Mn$_2$Si(P$_2$O$_7$)$_2$ (C2/c, #15)
functional: ML-r2SCAN+U+rVV10
E$_{form}$: -2.54 eV atom⁻¹